Surrogate-model predictions

Q: What does surrogate r2SCAN+rVV10 give for a rock-salt KF(100)/rhombohedral LiRhO2(10-14) stack?
A: The work of separation is 0.6 J/m².

Task: estimate the surrogate r2SCAN+rVV10 result for Fd-3m SrPd2(110) on P6/mmm YB2(10-11).
Answer: work of separation 2.5 J/m²

Q: What does surrogate r2SCAN+rVV10 give for Pd(111) deposited on anti-anatase-type Mo2N(101) (remark: this method has passed no lab check, and failed one on pairs that react)?
A: The work of separation is 3.7 J/m².

Q: What does surrogate r2SCAN+rVV10 give for Ce(001) deposited on FeB-type TiSi(001) (remark: this method has passed no lab check, and failed one on pairs that react)?
A: The work of separation is 2.7 J/m².